Surrogate-model predictions

ML-r2SCAN+rVV10 run on Pd7Se2(001) (P2_1/c)/CaSnO3(100) (Pnma) (remark: this method failed a lab check: work of separation) finished: work of separation W_sep = 1.25 J/m²
ML-r2SCAN+rVV10 run on Nb3Au(100) (Pm-3n)/Nb5N6(10-10) (P6_3/mcm) finished: work of separation W_sep = 4.81 J/m²
ML-r2SCAN+rVV10 run on YB2(10-11) (P6/mmm)/LuIr2(110) (Fd-3m) finished: work of separation W_sep = 3.5 J/m²
ML-r2SCAN+rVV10 run on Cr(110) (Im-3m)/Sn(100) (I4_1/amd) finished: work of separation W_sep = 2.67 J/m²